Surrogate-model predictions for materials that may not exist (not first-principles results):

formula & space group & case & method & remark & result \\
\hline
IrVGe & #189 & neutral iridium vacancy, Ir-rich & ML-DFT (r2SCAN) & - & formation energy 1.73 eV \\
MgBiS2Br & #12 & - & ML-r2SCAN+rVV10 & - & compression modulus 41.6 GPa \\
K3FeP2O8 & #164 & - & ML-r2SCAN+U and HSE06 & - & static εr 10.4 \\
SnMg2Te4 & #121 & (102) facet & ML-r2SCAN+rVV10 & - & valence band maximum below the vacuum level 5.66 eV \\
NbAl3O7 & #193 & (10-11) facet & ML-RPBE & - & RPBE ΔE_ads(*O) 2.27 eV \\
Ba3MgNb2O9 & P-3m1 & Nb on Mg's site, in the growth that favours it most & ML-r2SCAN with HSE06 band edges & further charges may be stable & E_form (EF at midgap) -2.72 eV \\
Co2VYSb2Te6As4 & #2 & - & ML-DFT (r2SCAN) & - & mean κ_lat at 300 K with no phonon–isotope scattering (r2SCAN phonon BTE) 1.29 W m-1 K-1 \\
Mn4IrSi & #216 & (311) facet & ML-DFT (r2SCAN) & - & E_surf 1.74 J/m2 \\
Pd5MgTe & #123 & - & ML-DFT (r2SCAN) & - & shear modulus G 50 GPa \\
TaOBr3 & #113 & - & ML-r2SCAN+rVV10 & - & me* 3.8 m0 \\
melt-quenched amorphous GaTeSe (atomic ratio Ga:Te:Se = 10:7:83) & - & - & ML-r2SCAN+D3 & a learned potential made the glass & energy of formation per atom -0.07 eV atom⁻¹ \\
WIn2O6 & #15 & - & ML-DFT (r2SCAN) & - & average linear thermal expansivity at T = 300 K 6.1 ppm/°C \\
CsFe3Si & #221 & - & ML-DFT-PBEsol & - & compression modulus 69 GPa \\
silver (001) deposited on tin dioxide (110) & - & - & ML-r2SCAN+rVV10 & this method failed a lab check & work of separation 1.33 J/m2 \\
melt-quenched amorphous AgGeS (atomic ratio Ag:Ge:S = 27:9:64) & - & - & ML-r2SCAN with HSE06's shift & a learned potential made the glass; this method failed a lab check & estimated band gap energy by the Tauc method 1.35 eV \\
PdAuTi4 & #123 & - & ML-DFT (r2SCAN) & - & estimated E_gap 0.00 eV \\
a-GaGe (atomic ratio Ga:Ge = 82:18) & - & - & an ML model of a learned potential & - & density 4.76 g/cc \\
AuNaBr4 & #15 & - & ML-r2SCAN+rVV10 & - & me* 2.21 m0 \\
In0.9375Ga0.0625P0.5625Sb0.4375/GaSb on GaSb(001) & - & - & ML-HSE06+SOC & this method failed a lab check & CBO (GaSb − In0.9375Ga0.0625P0.5625Sb0.4375) 0.42 eV \\
Pb0.5Ca0.5ZrO3/Ba0.5Sr0.5Zr0.75Hf0.25O3 heterostructure on a (001) Ba0.5Pb0.5ZrO3 substrate & - & - & an ML model of a dielectric-dependent hybrid+SOC & this method failed a lab check & VBO (Ca0.5Pb0.5ZrO3 − Ba0.5Sr0.5Zr0.75Hf0.25O3) 1.25 eV \\
amorphous Al48Ga36Sn16 oxide & - & - & ML-r2SCAN+rVV10 & a learned potential made the glass & density 4.64 g/cc \\
CrFeN2 & #122 & (114) facet & ML-DFT (r2SCAN) & - & work function Φ 4.23 eV \\
Ni2Ca & #139 & - & ML-DFT (r2SCAN) & - & enthalpy of formation -0.01 eV atom⁻¹ \\
SnMnCa2O6 & #146 & - & ML-HSE06, on the structure from r2SCAN & - & high-frequency relative permittivity 4.73 \\